Surrogate-model predictions

crystal, symmetry, system, theory, result
ZnO, -, (C(O)–S(O)) defect complex, ML-predicted HSE, pair binding energy (positive means attraction) for Fermi level in the middle of the gap 0.44 eV
HfSiO4, I41/amd, P on Si's site next to Y on Si's site, surrogate HSE, pair binding energy (positive means attraction) for Fermi level in the middle of the gap 0.47 eV
corundum (Al₂O₃), -, (Cuᵢ–Oᵢ) defect complex, surrogate HSE, pair binding energy (positive means attraction) for neutral defects 4.56 eV
GaN, -, aluminum-for-gallium substitution neighboring vanadium in an interstitial position, surrogate HSE, pair binding energy (positive means attraction) for Al(Ga)× + vanadiumᵢ× ⇌ (Al(Ga)–vanadiumᵢ)× 0.07 eV
baddeleyite (ZrO₂), -, (Sn(Zr)–Y(Zr)) defect complex, ML-predicted HSE, pair binding energy (positive means attraction) for Sn(Zr)• + Y(Zr)× ⇌ (Sn(Zr)–Y(Zr))• 0.33 eV
CaF₂, Fm3̄m, (Sc(Ca)–Cuᵢ) defect complex, ML-predicted HSE, pair binding energy (positive means attraction) for neutral defects 1.96 eV
wurtzite AlN, P63mc, Ga on Al's site next to interstitial O, surrogate HSE, pair binding energy (positive means attraction) for Ga(Al)× + Oᵢ× ⇌ (Ga(Al)–Oᵢ)× -0.04 eV
o-HfO₂, Pca2₁, (Ba(Hf)–C(O)) defect complex, ML-HSE, pair binding energy (positive means attraction) for Ba(Hf)′′ + C(O)•••• ⇌ (Ba(Hf)–C(O))•• 2.87 eV
beta-Ga₂O₃, -, (Cl(O)–Kᵢ) defect complex, ML-estimated HSE, pair binding energy (positive means attraction) for Cl(O)• + Kᵢ• ⇌ (Cl(O)–Kᵢ)•• -0.37 eV
HfZrO4, Pc, "Te on O's site next to interstitial Fe, an ordered alloy", ML-estimated HSE, pair binding energy (positive means attraction) for neutral defects 0.54 eV
diamond cubic Si, Fd-3m, Ag on Si's site next to Ge on Si's site, estimated HSE, pair binding energy (positive means attraction) for neutral defects 0.11 eV
2H-WS2, P63/mmc, Ge on W's site next to Ti on W's site, ML-HSE, pair binding energy (positive means attraction) for Ge(W)′ + Ti(W)′′ ⇌ (Ge(W)–Ti(W))′′′ -0.89 eV
alpha-quartz SiO₂, P3₂21, (I(O)–S(O)) defect complex, ML-predicted HSE, pair binding energy (positive means attraction) for neutral defects 0.46 eV
hexagonal La2O3, P-3m1, vacancy of O next to interstitial Co, ML-HSE, pair binding energy (positive means attraction) for Fermi level at the conduction band minimum 0.84 eV
diamond-cubic Ge, Fd-3m, K on Ge's site next to Zn on Ge's site, estimated HSE, pair binding energy (positive means attraction) for K(Ge)• + Zn(Ge)′′ + 2 h⁺ ⇌ (K(Ge)–Zn(Ge))• 1.67 eV
InP, -, (Li(In)–Fᵢ) defect complex, ML-HSE, pair binding energy (positive means attraction) for Li(In)× + Fᵢ• ⇌ (Li(In)–Fᵢ)• 1.3 eV